Estimates, from a fitted model

Columns: ML-estimated unit-cell parameter c [nm]; ML-estimated heat conductivity [W/(m K)]
CsC3 (I4/mcm, No. 140) is 0.996, 3.29
Na1.14Mg1.73Ni0.1Al4.74Si1.23O12 (P63/m, No. 176) is 0.994, 3.31
CeNi2.2Si1.9Ge0.1 (I4/mmm, No. 139) is 1.052, 19.1
CaCuH4 (I4/mcm) is 0.702, 3.75
Li3Cu3P2 (R-3m) is 1.181, 19.1
Al2P3H3S9 (P63/m, No. 176) is 0.793, 2.63
Re3ScO12 (P63/m, No. 176) is 0.734, 2.94
Tm2ZnGe2 (P4/mbm, No. 127) is 0.4369, 15.4